Approximate values from a learned model for materials that may not exist (not first-principles results).

Q: What does ML-r2SCAN+rVV10 give for amorphous As18Si82 (remark: a learned potential made the glass)?
A: The ρ is 3.62 g/cm³.

Task: estimate the ML-r2SCAN+rVV10 result for Ge$_{19}$Sb$_{10}$Se$_{71}$ glass (remark: a learned potential made the glass).
Answer: ρ 4.41 g/cm³

Task: estimate the ML-r2SCAN+rVV10 result for non-crystalline As$_{19}$La$_{31}$Sn$_{50}$ (remark: a learned potential made the glass).
Answer: ρ 6.38 g/cm³

Task: estimate the ML-r2SCAN+rVV10 result for amorphous In56Sn24Ga20 oxide (remark: a learned potential made the glass).
Answer: ρ 6.55 g/cm³

Q: What does ML-r2SCAN+rVV10 give for amorphous Ge77Hf13Si10 oxide (remark: a learned potential made the glass)?
A: The ρ is 4.15 g/cm³.

Task: estimate the ML-DFT-r2SCAN result for non-crystalline Ca$_4$Mg$_{25}$Ni$_{71}$ (remark: a learned potential made the glass).
Answer: ρ 6.27 g/cm³

Q: What does ML-r2SCAN+rVV10 give for amorphous Nb59Sc41 oxide (remark: a learned potential made the glass)?
A: The ρ is 4.38 g/cm³.

Q: What does ML-DFT-r2SCAN give for amorphous Co66Fe16Ti14Nb4 (remark: a learned potential made the glass)?
A: The ρ is 8.04 g/cm³.

Task: estimate the ML-r2SCAN+rVV10 result for Si$_{0.76}$Y$_{0.2}$Al$_{0.04}$O$_x$N$_y$ glass (N/(N+O) = 0.3) (remark: a learned potential made the glass).
Answer: ρ 3.22 g/cm³

Q: What does ML-r2SCAN+rVV10 give for Te$_{0.61}$Nb$_{0.29}$W$_{0.1}$O$_{2.245}$ glass (remark: a learned potential made the glass)?
A: The ρ is 5.34 g/cm³.

Task: estimate the ML-r2SCAN+rVV10 result for amorphous Al41Hf31Si28 oxynitride with 50% N (remark: a learned potential made the glass).
Answer: ρ 5.56 g/cm³

Task: estimate the ML-r2SCAN+rVV10 result for Hf$_{0.51}$Sr$_{0.49}$O$_x$N$_y$ glass (N/(N+O) = 0.44) (remark: a learned potential made the glass).
Answer: ρ 6.88 g/cm³

Q: What does ML-r2SCAN+rVV10 give for In$_{0.44}$Si$_{0.35}$Sn$_{0.21}$O$_{1.78}$ glass (remark: a learned potential made the glass)?
A: The ρ is 5.22 g/cm³.

Q: What does ML-r2SCAN+rVV10 give for Ge$_{10}$In$_{15}$Sb$_{19}$Te$_{56}$ glass (remark: a learned potential made the glass)?
A: The ρ is 5.79 g/cm³.

Q: What does ML-r2SCAN+rVV10 give for Sr$_{0.44}$Ti$_{0.34}$Zr$_{0.11}$Hf$_{0.11}$O$_{1.56}$ glass (remark: a learned potential made the glass)?
A: The ρ is 4.88 g/cm³.

Task: estimate the ML-r2SCAN+rVV10 result for a-Al0.45Ba0.29Ta0.26Ox (remark: a learned potential made the glass).
Answer: ρ 5.29 g/cm³